Machine-learning estimates, not calculations

Crystal & Theory & Work of separation W_sep [J/m2] \\
\hline
CaMgC2O6 (10-14) on top of BaGeF6 (01-12) & ML-r²SCAN+rVV10 & 0.72 \\
Pb2OClF (010) on top of Ge (100) & ML-r²SCAN+rVV10 & 0.71 \\